# Approximate values from a learned model for materials that may not exist

1. InAsSb (43.75% Sb)/ZnSTe (75% Te), pseudomorphic on InP(001): ML-HSE06 + spin-orbit coupling (remark: this method failed a lab check) valence band discontinuity ΔEv (positive if higher in InAs0.5625Sb0.4375) 0.9 eV
2. Sn4Pd6La (space group P-6m2), (10-13) surface plane: ML-r2SCAN work function φ 4.0 eV
3. NbSc3Ge8 (space group P1): ML-r2SCAN enthalpy of formation -0.5 eV atom⁻¹
4. crystalline Tl3Sr/Al2O3 gate stack, interfacial oxygen 4.5 nm⁻²: ML-r2SCAN (remark: a learned potential made the glass; this method failed a lab check) effective gate work function φm,eff 4.4 eV
5. rhombohedral Sr2NI(10-14) contacted by tetragonal Mo3B2(110), fit 2: ML-r2SCAN+rVV10 with HSE06 band edges (remark: this method failed a lab check) Schottky barrier Φn 1.0 eV
6. Sc4NiIn3 (space group Pmm2): ML-r2SCAN intraband plasma frequency 3.2 eV
7. BaBi3 (space group C2/m), (111) surface: ML-r2SCAN work function φ 3.5 eV
8. Ag3Sb4Te8 (space group R3): ML-r2SCAN+rVV10 G 16 GPa